Surrogate-model predictions

Task: estimate the ML-estimated HSE06 hybrid DFT result for S on O's site next to Sr on Hf's site in HfO2 [Pca21] (remark: shallow levels aren't counted).
Answer: (0/+2) charge transition level above the VBM 1.93 eV